Q: What does ML-r2SCAN with HSE06 band edges give for interstitial H (H_i) in BaSi6N8 (space group Imm2) (at the defect's most favorable μ limit) (remark: further charges may be stable)?
A: The defect formation energy at mid-gap is 1.28 eV.

Q: What does ML-r2SCAN with HSE06 band edges give for Nb on the Hf site (Nb_Hf) in Hf7ZrO16 (space group P1) (at the defect's most favorable μ limit) (remark: further charges may be stable)?
A: The defect formation energy at mid-gap is 0.34 eV.

Q: What does an ML model of the study of a defect (r2SCAN+rVV10, against HSE06's band edges) give for Sb on Ga's site in Ga7Te10 (space group R32) (remark: further charges may be stable)?
A: The defect formation energy at mid-gap under the most favorable growth conditions is 0.93 eV.

Task: estimate the ML-r2SCAN with HSE06 band edges result for interstitial La (La_i) in strontium yttrate (space group Cmcm) (at the defect's most favorable μ limit) (remark: further charges may be stable).
Answer: defect formation energy at mid-gap 0.92 eV

Q: What does ML-r2SCAN with HSE06 band edges give for Br on the Se site (Br_Se) in LiSr2GaSe4 (space group I-42m) (at the defect's most favorable μ limit) (remark: further charges may be stable)?
A: The defect formation energy at mid-gap is 0.56 eV.

Q: What does ML-r2SCAN+rVV10 with HSE06 band edges give for interstitial H (H_i) in Cu2CdGeTe2Se2 (space group Fmm2) (at the defect's most favorable μ limit) (remark: further charges may be stable)?
A: The defect formation energy at mid-gap is 1.64 eV.

Q: What does ML-r2SCAN+rVV10 with HSE06 band edges give for Br on the Se site (Br_Se) in MgCdSe2 (space group P-4m2) (at the defect's most favorable μ limit) (remark: further charges may be stable)?
A: The defect formation energy at mid-gap is 0.02 eV.

Task: estimate the ML-r2SCAN with HSE06 band edges result for In on the Sn site (In_Sn) in tin(IV) oxide (space group Pbcn) (at the defect's most favorable μ limit) (remark: further charges may be stable).
Answer: defect formation energy at mid-gap 1.79 eV

Task: estimate the ML model of the study of a defect (r2SCAN, against HSE06's band edges) result for Sb on the Ge site (Sb_Ge) in Sn3GeO5 (space group P2_1) (remark: further charges may be stable).
Answer: defect formation energy at mid-gap under the most favorable growth conditions 1.21 eV

Q: What does ML-r2SCAN+rVV10 with HSE06 band edges give for a Sb monovacancy (V_Sb) in indium monoantimonide (space group F-43m) (at the defect's most favorable μ limit) (remark: further charges may be stable)?
A: The defect formation energy at mid-gap is 2.06 eV.

Q: What does an ML model of the study of a defect (r2SCAN, against HSE06's band edges) give for Sb on the Se site (Sb_Se) in Bi4O4Se3 (space group Amm2) (remark: further charges may be stable)?
A: The defect formation energy at mid-gap under the most favorable growth conditions is 3.20 eV.

Task: estimate the ML model of the study of a defect (r2SCAN, against HSE06's band edges) result for interstitial H (H_i) in CuZn2AlSe4 (space group I-42m) (remark: further charges may be stable).
Answer: defect formation energy at mid-gap under the most favorable growth conditions 2.00 eV

Q: What does ML-r2SCAN+rVV10 with HSE06 band edges give for O on K's site in K2Zn2Ga7P9 (space group Imm2) (in the growth that favours it most) (remark: further charges may be stable)?
A: The defect formation energy at mid-gap is 1.79 eV.

Q: What does an ML model of the study of a defect (r2SCAN+rVV10, against HSE06's band edges) give for interstitial H (H_i) in CsCuPd3Se4 (space group P3m1) (remark: further charges may be stable)?
A: The defect formation energy at mid-gap under the most favorable growth conditions is 1.47 eV.

Q: What does ML-r2SCAN with HSE06 band edges give for Ge on the Mg site (Ge_Mg) in MgGe3O7 (space group P-1) (at the defect's most favorable μ limit) (remark: further charges may be stable)?
A: The defect formation energy at mid-gap is -0.38 eV.

Task: estimate the ML-r2SCAN+rVV10 with HSE06 band edges result for a Hf monovacancy (V_Hf) in Ba3HfSe5 (space group P4/ncc) (at the defect's most favorable μ limit) (remark: further charges may be stable).
Answer: defect formation energy at mid-gap 1.25 eV